Surrogate-model predictions

hexagonal lanthanum sesquioxide, In_{La}–Fe_{i} by ML-predicted HSE06 (remark: shallow levels aren't counted) => (0/-2) level relative to the valence band maximum 4.63 eV
monoclinic hafnium(IV) oxide [P2_1/c], Li_{Hf}–Fe_{i} by estimated HSE06 (remark: shallow levels aren't counted) => (-1/-2) level relative to the valence band maximum 3.41 eV
monoclinic zirconium(IV) oxide [P2_1/c], Ca_{Zr}–Mo_{Zr} by surrogate HSE06 (remark: shallow levels aren't counted) => acceptor ionization energy (0/-1) 3.17 eV
MgO [Fm-3m], B on Mg's site next to interstitial Be by surrogate HSE06 (remark: shallow levels aren't counted) => (+3/+1) level relative to the valence band maximum 3.89 eV
4H-carborundum, Br_{C}–C_{Si} by estimated HSE06 (remark: shallow levels aren't counted) => (+3/+2) level relative to the valence band maximum 1.12 eV
c-elemental silicon, P_{Si}–Mn_{i} by ML-estimated HSE06 (remark: shallow levels aren't counted) => (+1/0) level relative to the valence band maximum 0.87 eV
CuAu-I ordered InGaAs2 [P-4m2], Mg on Ga's site next to W on Ga's site, an ordered alloy by estimated HSE06 (remark: shallow levels aren't counted) => (+1/0) level relative to the valence band maximum 0.47 eV
wurtzite GaN [P63mc], interstitial Be next to interstitial Be by surrogate HSE06 (remark: shallow levels aren't counted) => (+2/+1) level relative to the valence band maximum 3.04 eV
germanium-I, Sn at a substitutional site adjacent to interstitial vanadium by estimated HSE06 (remark: shallow levels aren't counted) => (+1/0) level relative to the valence band maximum 0.7 eV
alpha-quartz SiO2 [P3221], vacancy of Si next to interstitial F by ML-HSE06 (remark: shallow levels aren't counted) => acceptor ionization energy (0/-1) 2.59 eV
rutile germanium(IV) oxide [P4_2/mnm], Cu_{Ge}–Na_{i} by estimated HSE06 (remark: shallow levels aren't counted) => (+1/0) level relative to the valence band maximum 0.41 eV
Si2N2O (disilicon dinitride oxide) [Cmc2_1], F_{N}–Ti_{Si} by surrogate HSE06 (remark: shallow levels aren't counted) => (-1/-2) level relative to the valence band maximum 5.6 eV
ordered Hf0.5Zr0.5O2 [Pc], Mg_{Zr}–Zn_{Hf}, an ordered alloy by ML-HSE06 (remark: shallow levels aren't counted) => acceptor ionization energy (0/-1) 1.2 eV
cassiterite (tin(IV) oxide), Mg_{Sn}–Nb_{Sn} by surrogate HSE06 (remark: shallow levels aren't counted) => acceptor ionization energy (0/-1) 0.82 eV
beta-gallium sesquioxide, Cl_{O}–Li_{Ga} by ML-HSE06 (remark: shallow levels aren't counted) => (+1/0) level relative to the valence band maximum 1.15 eV
cubic gallium monoarsenide, Li_{Ga}–P_{As} by ML-estimated HSE06 (remark: shallow levels aren't counted) => (-1/-2) level relative to the valence band maximum 0.43 eV
hexagonal boron nitride, F_{N}–B_{i} by surrogate HSE06 (remark: shallow levels aren't counted) => acceptor ionization energy (0/-1) 3.82 eV
B4 zinc monoxide, F_{O}–N_{O} by ML-predicted HSE06 (remark: shallow levels aren't counted) => (+4/+1) level relative to the valence band maximum 0.04 eV
2H-tungsten(IV) selenide, B_{W}–Re_{W} by surrogate HSE06 (remark: shallow levels aren't counted) => acceptor ionization energy (0/-1) 0.25 eV
c-boron monoarsenide, interstitial F adjacent to interstitial vanadium by surrogate HSE06 (remark: shallow levels aren't counted) => (+2/0) level relative to the valence band maximum 0 eV
fluorite calcium difluoride, Cl_{F}–Va_{Ca} by ML-predicted HSE06 (remark: shallow levels aren't counted) => (+2/+1) level relative to the valence band maximum 0.82 eV
wurtzite aluminium nitride [P6_3mc], As_{N}–P_{Al} by ML-estimated HSE06 (remark: shallow levels aren't counted) => (0/-2) level relative to the valence band maximum 4.86 eV
InGaZnO4 (indium gallium zinc oxide) [P2/m], Ag_{In}–Be_{In}, an ordered alloy by surrogate HSE06 (remark: shallow levels aren't counted) => acceptor ionization energy (0/-1) 0.85 eV
zircon-type hafnium(IV) silicate, Be_{Si}–Ta_{Hf} by ML-HSE06 (remark: shallow levels aren't counted) => (+1/0) level relative to the valence band maximum 1.09 eV
rhombohedral perovskite lanthanum aluminium oxide, Br_{O}–Ta_{La} by ML-predicted HSE06 (remark: shallow levels aren't counted) => acceptor ionization energy (0/-1) 5 eV
cubic diamond (carbon), In_{C}–N_{C} by estimated HSE06 (remark: shallow levels aren't counted) => (-1/-2) level relative to the valence band maximum 5.04 eV
α-tin(II) oxide, S_{O}–O_{i} by surrogate HSE06 (remark: shallow levels aren't counted) => (+1/0) level relative to the valence band maximum 0.17 eV
anatase titanium(IV) oxide, Si_{Ti}–Co_{i} by ML-estimated HSE06 (remark: shallow levels aren't counted) => (+4/+3) level relative to the valence band maximum 0.49 eV
ZrSiO4 (zirconium(IV) silicate) [I4_1/amd], Be_{Si}–Hf_{Si} by ML-estimated HSE06 (remark: shallow levels aren't counted) => (+2/+1) level relative to the valence band maximum 0.11 eV
bixbyite diindium trioxide, Cu_{i}–H_{i} by ML-predicted HSE06 (remark: shallow levels aren't counted) => (+3/+2) level relative to the valence band maximum 1.03 eV
zinc-blende ZnS, Zr_{Zn}–Va_{Zn} by estimated HSE06 (remark: shallow levels aren't counted) => acceptor ionization energy (0/-1) 3.07 eV
alpha-aluminum(III) oxide, Ca_{Al}–Ni_{Al} by estimated HSE06 (remark: shallow levels aren't counted) => (+2/+1) level relative to the valence band maximum 0.34 eV